Estimates for ideal, clean interfaces

VN(100) grown on YCuS₂(100) | ML-estimated r²SCAN+rVV10 (remark: this method failed a lab check: work of separation) | W_sep 0.49 J/m^2